# ML estimates for possibly hypothetical materials (not first-principles results)

ML-r2SCAN shifted to the HSE06 gap gives LiRhGeO₄ (space group R3) an Abbe coefficient of 20. ML-r2SCAN shifted to the HSE06 gap predicts that Na₃Ca₂B₆O₁₂F (space group P6₃/m) has an Abbe coefficient of 73. ML-r2SCAN+rVV10 shifted to the HSE06 gap predicts that PuI₂O₆F₂ (space group C2/m) has an Abbe coefficient of 25. ML-r2SCAN shifted to the HSE06 gap gives CaI₂ (space group Pbca) an Abbe coefficient of 24. ML-r2SCAN shifted to the HSE06 gap gives LaNd₆BiO₁₂ (space group R3̄) an Abbe coefficient of 28. ML-r2SCAN shifted to the HSE06 gap gives Na₂La₂O₂TeSe (space group P4mm) an Abbe coefficient of 13. ML-r2SCAN+rVV10 shifted to the HSE06 gap predicts that SrZnBr₄ (space group I4₁/a) has an Abbe coefficient of 32. ML-r2SCAN+rVV10 shifted to the HSE06 gap predicts that C₁₆H₁₁NO (space group P1̄) has an Abbe coefficient of 10. ML-r2SCAN+rVV10 shifted to the HSE06 gap gives C26H30Cl12O8 (space group P-1) an Abbe coefficient of 28. ML-r2SCAN shifted to the HSE06 gap gives K₂PaNpO₆ (space group Fm3̄m) an Abbe coefficient of 26. ML-r2SCAN+rVV10 shifted to the HSE06 gap gives C13H16O3Si (space group Cc) an Abbe coefficient of 27. ML-r2SCAN shifted to the HSE06 gap predicts that BaZnS₂O₈ (space group R3̄) has an Abbe coefficient of 79. ML-r2SCAN shifted to the HSE06 gap gives PbY2ZrO6 (space group R3) an Abbe coefficient of 26. ML-r2SCAN shifted to the HSE06 gap with spin–orbit coupling gives NaTlB₂Cl₈ (space group R3̄) an Abbe coefficient of 39. ML-r2SCAN+rVV10 shifted to the HSE06 gap predicts that C₄H₁₄Li₂O₁₂P₄ (space group C2/c) has an Abbe coefficient of 80. ML-r2SCAN shifted to the HSE06 gap predicts that Bi3ScO6 (space group Ia-3) has an Abbe coefficient of 15.